ML-r2SCAN+rVV10 with HSE06 band edges gives a hexagonal Ti<sub>2</sub>AlC (0001)/cubic BaTe (100) stack (remark: this method failed a lab check) an electron barrier of -0.05 eV.
ML-r2SCAN+rVV10 with HSE06 band edges predicts that a TiSi<sub>2</sub> (010) [Cmcm]/cubic CaO (100) stack, coincidence cell 2 (remark: this method failed a lab check) has an electron barrier of 1.40 eV.
ML-r2SCAN+rVV10 with HSE06 band edges gives a cubic PtSn<sub>2</sub> (111)/loellingite FeAs<sub>2</sub> (101) stack (remark: this method failed a lab check) an electron barrier of 0.83 eV.
ML-r2SCAN+rVV10 with HSE06 band edges predicts that a cubic RhSi (100)/tetragonal CdSnP<sub>2</sub> (110) stack (remark: this method failed a lab check) has an electron barrier of 0.40 eV.
ML-r2SCAN+rVV10 with HSE06 band edges predicts that an α-Ti<sub>3</sub>AlC<sub>2</sub> (0001)/cubic RuSi (110) stack (remark: this method failed a lab check) has an electron barrier of 0.45 eV.
ML-r2SCAN+rVV10 with HSE06 band edges gives a cubic CoSi (100)/rhombohedral MoS<sub>2</sub> (0001) stack (remark: this method failed a lab check) an electron barrier of 0.52 eV.
ML-r2SCAN+rVV10 with HSE06 band edges predicts that a hexagonal Nb<sub>3</sub>Te<sub>4</sub> (11-20)/tetragonal GeO<sub>2</sub> (100) stack, coincidence cell 3 (remark: this method failed a lab check) has an electron barrier of -0.01 eV.
ML-r2SCAN+rVV10 with HSE06 band edges predicts that Pm-3m HoRh(110) on Pnma Sb2Se3(100) (remark: this method failed a lab check; 4f levels left out) has an electron barrier of 0.45 eV.
ML-r2SCAN+rVV10 with HSE06 band edges gives a cubic YPt<sub>3</sub> (110)/cubic BaSnO<sub>3</sub> (110) stack (remark: this method failed a lab check) an electron barrier of -0.33 eV.
ML-r2SCAN+rVV10 with HSE06 band edges predicts that a hexagonal TiB<sub>2</sub> (10-11)/trigonal Te (10-10) stack (remark: this method failed a lab check) has an electron barrier of 0.32 eV.
ML-r2SCAN+rVV10 with HSE06 band edges predicts that a TaN (11-20) [P-6m2]/orthorhombic InS (010) stack (remark: this method failed a lab check) has an electron barrier of 0.85 eV.
ML-r2SCAN+rVV10 with HSE06 band edges predicts that a hexagonal LaZn<sub>5</sub> (0001)/cubic KBr (100) stack (remark: this method failed a lab check) has an electron barrier of 1.78 eV.
ML-r2SCAN+rVV10 with HSE06 band edges gives a hexagonal SrPd<sub>5</sub> (0001)/cubic PoO<sub>2</sub> (111) stack (remark: this method failed a lab check) an electron barrier of -0.06 eV.
ML-r2SCAN+rVV10 with HSE06 band edges predicts that Pnma Co2Si(001) on Pnma Ca2Ge(011) (remark: this method failed a lab check) has an electron barrier of 0.57 eV.
ML-r2SCAN+rVV10 with HSE06 band edges gives a pyrite-type PdAs<sub>2</sub> (110)/hexagonal BeO (11-20) stack, coincidence cell 4 (remark: this method failed a lab check) an electron barrier of 5.35 eV.
ML-r2SCAN+rVV10 with HSE06 band edges gives an anti-ThCr2Si2-type Gd<sub>2</sub>BiO<sub>2</sub> (001)/monoclinic LuNbO<sub>4</sub> (110) stack (remark: this method failed a lab check; 4f levels left out) an electron barrier of 0.56 eV.
ML-r2SCAN+rVV10 with HSE06 band edges predicts that a fcc Rh (100)/orthorhombic Sr<sub>3</sub>Sn<sub>2</sub>O<sub>7</sub> (001) stack (remark: this method failed a lab check) has an electron barrier of 1.01 eV.
ML-r2SCAN+rVV10 with HSE06 band edges gives a cubic TaC (100)/hexagonal InN (0001)A stack, coincidence cell 2 (remark: this method failed a lab check) an electron barrier of -0.52 eV.
ML-r2SCAN+rVV10 with HSE06 band edges gives an AlB2-type ThNi<sub>2</sub> (10-10)/cubic GaSb (100) stack (remark: this method failed a lab check) an electron barrier of 0.56 eV.
ML-r2SCAN+rVV10 with HSE06 band edges predicts that a L10 MnPt (101)/hexagonal MgTe (10-10) stack (remark: this method failed a lab check) has an electron barrier of 1.70 eV.
ML-r2SCAN+rVV10 with HSE06 band edges gives Pm-3m ThTe(110) on R-3m RbDyO2(10-14) (remark: this method failed a lab check; 4f levels left out) an electron barrier of 0.43 eV.
ML-r2SCAN+rVV10 with HSE06 band edges gives a hexagonal ScB<sub>2</sub> (0001)/orthorhombic SiSe<sub>2</sub> (010) stack (remark: this method failed a lab check) an electron barrier of 1.21 eV.
ML-r2SCAN+rVV10 with HSE06 band edges predicts that a hexagonal YGa<sub>2</sub> (10-11)/rhombohedral La<sub>2</sub>GeI<sub>2</sub> (0001) stack (remark: this method failed a lab check) has an electron barrier of -0.14 eV.
ML-r2SCAN+rVV10 with HSE06 band edges predicts that a hexagonal Mg (0001)/cubic Ag<sub>2</sub>O (110) stack (remark: this method failed a lab check) has an electron barrier of -0.09 eV.